| Compound | Space group | Functional | Photon energy at which the direct absorption coefficient reaches 1 μm⁻¹ [eV] |
|---|---|---|---|
| monoclinic FrSO₂(NO₃)₃ | C2 | ML-r²SCAN shifted to the HSE06 gap | 4.57 |